Estimates, from a fitted model

For each compound: ML-estimated lattice constant a [Å]; ML-estimated Young's modulus [gigapascals]; ML-estimated volume modulus [GPa]; ML-estimated atomic volume [Å³]; ML-estimated shear modulus [GPa]
tetragonal yttrium cobalt boride (YCo4B4) [P42/nmc, #137] 5.215 311 217 9.9 120
tetragonal CaSr0.0449Mn0.8531Ni0.972As2 [I4/mmm, #139] 4.075 78 54 18.4 31
hexagonal Cs2SW3O12 [P63, #173] 7.74 57 44.5 16.1 22
Ta2GeN [P63/mmc] 3.160 269 254 13.5 100
cubic Y4Bi3 intermetallic [I-43d, #220] 9.72 83 66 29 32
trigonal potassium rhodium carbide (K2RhC2) [P-3m1, #164] 5.133 41.7 35.0 24 16
LaAlCo [I41md] 6.55 73 65 21 27
hexagonal strontium ruthenium silicide (SrRu6Si4) [P-6m2, #187] 6.95 244 192 14.7 90
hexagonal In3IrNO9 [P63, #173] 9.90 98 111 12.8 36
rhombohedral SmAu3Ga7 intermetallic [R-3c, #167] 8.44 97 95 18.1 35
hexagonal erbium nickel cobalt boride (Er3Ni10Co3B2) [P6/mmm, #191] 5.060 199 166 12.7 74
tetragonal LuH3PbSO7 [P41, #76] 7.46 63 62 11.3 25
cubic magnesium nickel iron oxide (Mg0.0481Ni0.4329Fe2.514O4) [Fd-3m, #227] 8.19 176 190 10.4 64
ZnFeO6 [R-3] 5.898 46.2 28.8 14.3 18
Cr0.21Mo0.79B2 [P6/mmm] 3.074 444 277 8.4 180
MoSiFe2 [Fm-3m] 5.686 314 227 11.9 120
cubic Yb4Al6Fe7 intermetallic [Im-3m, #229] 6.95 127 92 16.7 49
tetragonal Nb5P4Au4 [I4/m, #87] 7.60 168 176 16.1 62
cubic zirconium platinum phosphide (ZrPtP) [F-43m, #216] 5.949 182 189 16.0 69
tetragonal SbCdGaO [P4/nmm, #129] 4.051 59 65 21 23
tetragonal La3P2N6 [I4/mmm, #139] 6.031 182 133 14.1 72
rhombohedral cobalt ruthenium fluoride (CoRuF6) [R-3, #148] 4.973 53 22.2 12.7 23
tetragonal samarium iron silicide (SmFeSi) [P4/nmm, #129] 4.058 126 81 18.7 49
cubic potassium sodium vanadium bromide (K2NaVBr6) [Fm-3m, #225] 10.32 20.8 17.5 30 8